{"formula": "Ba2ZrTiO6", "sg": "Fm-3m", "case": "K on Ba's site, in the growth that favours it most", "xc": "ML-r2SCAN with HSE06 band edges", "remark": "further charges may be stable", "formation energy for EF in the middle of the band gap [eV]": -0.05}
{"formula": "amorphous (HfO2)0.72(SiO2)0.2(BaO)0.08", "xc": "ML-r2SCAN+rVV10", "remark": "a learned potential made the glass", "tensile modulus [GPa]": 113}
{"formula": "MnZrO4", "sg": "No. 2", "xc": "ML-r2SCAN+U", "electron band mass [mₑ]": 2.43}
{"formula": "C2/c ZnSiO3(110) on P63/mmc WS2(0001)", "xc": "ML-r2SCAN+rVV10", "remark": "this method failed a lab check", "work of separation W_sep [J/m^2]": 0.27}
{"formula": "Tl2WO4", "sg": "No. 139", "xc": "ML-HSE", "estimated energy gap [eV]": 1.95}
{"formula": "CdGa4N4O", "sg": "No. 160", "case": "N vacancy", "xc": "ML-DD-RSH-CAM", "remark": "further charges may be stable", "trap level Et − Ev (+/0) [eV]": 2.48}
{"formula": "Zr4CoRu", "sg": "I422", "xc": "ML-r²SCAN", "estimated energy gap [eV]": 0.00}
{"formula": "amorphous Ge15As67Te18 (at.%)", "xc": "ML-r2SCAN+rVV10", "remark": "a learned potential made the glass", "formation energy E_f [eV per atom]": 0.11}
{"formula": "K2Mg3SiP4", "sg": "No. 72", "case": "Si on the K site", "xc": "ML-r2SCAN with HSE06 band edges", "remark": "further charges may be stable", "trap level Et − Ev (+/0) [eV]": 1.31}
{"formula": "I in the Ag matrix (T = 600 K)", "xc": "ML-r²SCAN", "Gibbs energy of GB segregation [eV]": -0.63}
{"formula": "Ba2GeAs2", "sg": "No. 14", "case": "O-on-As substitution, in the growth that favours it most", "xc": "ML-r2SCAN+rVV10 with HSE06 band edges", "remark": "further charges may be stable", "formation energy for EF in the middle of the band gap [eV]": 1.61}
{"formula": "LaDy7Zn14Pd2", "sg": "No. 12", "xc": "ML-GGA-PBEsol", "electron-phonon resistivity at 300 K [μΩ cm]": 86}
{"formula": "BiYO3", "sg": "Ima2", "case": "interstitial O", "xc": "an ML model of the study of a defect (r2SCAN, against HSE06's band edges)", "remark": "further charges may be stable", "ΔEf of the defect at midgap under optimal growth conditions for its formation [eV]": 0.05}
{"formula": "Sr2ZnBiP", "sg": "P21/m", "case": "O on P's site", "xc": "ML-r2SCAN+rVV10 with HSE06 band edges", "remark": "further charges may be stable", "trap level Et − Ev (+/0) [eV]": 0.53}
{"formula": "Er3Si5 on top of GaSb(110)", "xc": "ML-r²SCAN", "interface energy [J/m^2]": 0.15}
{"formula": "Li3NbSe4", "sg": "No. 31", "xc": "ML-r²SCAN", "ε∞": 4.67}
{"formula": "Sr13Al6Si8O", "sg": "No. 12", "xc": "ML-HSE", "estimated energy gap [eV]": 0.00}
{"formula": "Ca2Mn(BO3)2", "sg": "No. 12", "xc": "ML-r2SCAN+U", "modulus of rigidity (G) [GPa]": 47.6}
{"formula": "NiScClO6", "sg": "No. 163", "xc": "ML-r²SCAN", "heat of formation [eV per atom]": -1.21}
{"formula": "ordered WSe0.5S1.5", "sg": "No. 6", "case": "F-on-Se substitution", "xc": "ML-HSE", "remark": "further charges may be stable", "trap level Et − Ev (+/0) [eV]": 0.78}
{"formula": "V4Fe3B8Pt2W4", "sg": "C2/m", "xc": "ML-r²SCAN", "compression modulus [GPa]": 280}
{"formula": "LiMgPt2", "sg": "Fm-3m", "xc": "ML-r²SCAN", "heat of formation [eV per atom]": -0.74}
{"formula": "MoIr3", "sg": "Pm-3m", "case": "(111) surface", "xc": "ML-r²SCAN", "electron work function [eV]": 5.36}
{"formula": "SrSn0.25Ti0.75O3/NaNbO3 interface (substrate: SrTiO3(001))", "xc": "an ML model of a dielectric-dependent hybrid + SOC", "remark": "this method failed a lab check", "CBM of NaNbO3 relative to SrSn0.25Ti0.75O3 [eV]": -0.43}
{"formula": "bilayer LaCuP2S6", "xc": "ML-r2SCAN+rVV10", "remark": "this method failed a lab check", "ideal work of separation [J/m^2]": 0.254}
{"formula": "amorphous Hf92Lu8 oxide", "xc": "ML-r²SCAN", "remark": "a learned potential made the glass", "static relative permittivity εr": 18.8}
{"formula": "La3Ru2Ge2", "sg": "No. 57", "xc": "ML-r²SCAN", "heat of formation [eV per atom]": -0.72}
{"formula": "Lu5YN4", "sg": "P-3m1", "case": "(11-20) surface", "xc": "ML-r²SCAN", "surface energy σ [J/m^2]": 1.41}
{"formula": "PbCu7S8O32", "sg": "C2", "xc": "ML-HSE", "estimated energy gap [eV]": 2.77}
{"formula": "CdMoN2", "sg": "P63mc", "case": "(21-30) surface", "xc": "ML-r²SCAN", "electron work function [eV]": 4.31}
{"formula": "monolayer Bi2Te3 on Ag(111)", "xc": "ML-r2SCAN+rVV10 with HSE06 band edges", "remark": "this method failed a lab check", "n-type barrier height [eV]": -0.83}
{"formula": "La3MnS2", "sg": "No. 164", "xc": "ML-r2SCAN+rVV10", "estimated energy gap [eV]": 0.00}